Surrogate-model predictions

## Fm-3m Cu(111) on R-3m Sr2NBr(10-11)
estimated r2SCAN+rVV10 results
remark: this method failed a lab check: work of separation
separation work: 0.7 J m⁻²

## P6/mmm AlB2(10-12) on C2/m SrBi2O4(100)
estimated r2SCAN+rVV10 results
remark: this method failed a lab check: work of separation
separation work: 0.6 J m⁻²

## rhombohedral GeTe(11$\bar{2}$0) on a RbH(110) substrate
estimated r2SCAN+rVV10 results
separation work: 0.8 J m⁻²

## I4/mmm MoSi2(001) on P-3m1 NiTe2(0001)
estimated r2SCAN+rVV10 results
separation work: 1.1 J m⁻²